interface between TiIr and Si (111), with interfacial Mg
functional: ML-r2SCAN with HSE06 band edges
remark: this method failed a lab check
Schottky barrier height for electrons: 0.42 eV

interface between Nb5Te4 and β-Ga2O3 (100)
functional: ML-r2SCAN with HSE06 band edges
remark: this method failed a lab check
Schottky barrier height for electrons: 0.48 eV

interface between TiNi and Ge (100)
functional: ML-r2SCAN with HSE06 band edges
remark: this method failed a lab check
Schottky barrier height for electrons: 0.43 eV

interface between NbNi3 and F-terminated diamond (111)
functional: ML-r2SCAN with HSE06 band edges
remark: this method failed a lab check
Schottky barrier height for electrons: 0.79 eV